Machine-learning estimates, not calculations

Task: estimate the surrogate HSE06 result for an interstitial Cr atom in the first coordination shell of interstitial Mn in BN (F-43m).
Answer: charge-conserving binding energy for Cr_i(+1) + Mn_i(0) → Cr_i–Mn_i(+1) 1.84 eV

Task: estimate the ML-predicted HSE06 result for Fe on W's site next to interstitial Cr in bulk 2H-WSe2.
Answer: binding energy in the neutral charge state 1.77 eV